According to ML-r²SCAN, Pt₃CuZn in C2/c has a bulk modulus of 216 GPa.
According to ML-r²SCAN+rVV10 with HSE06 band edges, a Se-on-N substitution (Se_{N}) in ThNI (thorium nitride iodide) in P4/nmm (remark: further charges may be stable) has a transition level above valence band (+1/0) of 3.50 eV.